# Values estimated by a neural network for real and hypothetical materials

With ML-r2SCAN, we obtain for Ba2Al2Se5 (Pm) a predicted minimum direct energy gap of 2.60 eV. Calculations on KN5 (Cmcm) with ML-HSE06 yield a predicted minimum direct energy gap of 5.91 eV.